Machine-learning estimates, not calculations

With ML-estimated r2SCAN, we obtain for W_i carrying total charge +2 in YOF (rhombohedral) a diffusion barrier of 1.76 eV.

Calculations on Sn on Si's site next to Ti on C's site in 4H-SiC (space group P63mc) with ML-estimated HSE06 yield an energy released by the reaction Sn_Si(0) + Ti_C(+1) → Sn_Si–Ti_C(+1) of 0.3 eV.

With ML-HSE06, we obtain for the nearest-neighbour pair of a single Cu interstitial and an interstitial Cu atom in wurtzite GaN (space group P63mc) a binding energy for all-neutral constituents of 1.43 eV.

Calculations on N at an O site paired with a Zn atom occupying an Al site in θ-Al2O3 with surrogate HSE06 (remark: shallow levels aren't counted) yield a E_C − ε(+2/0) of 5.18 eV.

Calculations on C on O's site next to interstitial In in bixbyite In2O3 (space group Ia-3) with ML-HSE06 (remark: shallow levels aren't counted) yield a transition level above valence band (+3/+2) of 2.01 eV.

Calculations on a complex of a W_Zr substitution and a Cl_i interstitial in monoclinic ZrO2 with ML-predicted HSE06 (remark: shallow levels aren't counted) yield a -1/-2 level relative to the VBM of 4.82 eV.

With ML-estimated HSE06, we obtain for a complex of substitutional Au on the C site and P substituting for C at nearest-neighbour separation in C (space group Fd-3m) a fixed-charge binding energy (q = +1) of 0.75 eV.

With ML-HSE06, we obtain for the nearest-neighbour configuration of N on the Ge sublattice and Na at a site normally held by Si in zinc-blende SiGe (an ordered alloy) (remark: shallow levels aren't counted) a transition level above valence band (-1/-2) of 0.65 eV.

Calculations on the nearest-neighbour configuration of a single Cu vacancy and C at a site normally held by O in cuprite Cu2O with ML-predicted HSE06 (remark: shallow levels aren't counted) yield a transition level above valence band (0/-1) of 1.02 eV.

Calculations on C on Hf's site next to Si on Hf's site in monoclinic HfO2 with ML-estimated HSE06 (remark: shallow levels aren't counted) yield a +1/0 ionization level above the VBM of 0.96 eV.

Calculations on the Na_Ti-Y_Ti complex in tetragonal SrTiO3 with ML-predicted HSE06 yield a pair binding energy at total charge 0 of 0.33 eV.

With ML-r2SCAN, we obtain for Sr_i [+2] in MoS2 (bulk 2H) a migration barrier of 1.49 eV.